Approximate values from a learned model (not calculations):

Calculations on fluorine replacing oxygen in SrO₂ (Pnma) with ML-r2SCAN with HSE06 band edges (remark: further charges may be stable) yield a transition level above valence band (0/-1) of 1.49 eV.

With ML-HSE06 hybrid DFT, we obtain for the copper vacancy in LiCuCdSiTe₄ (I4̄) (remark: further charges may be stable) a transition level above valence band (0/-1) of 0.08 eV.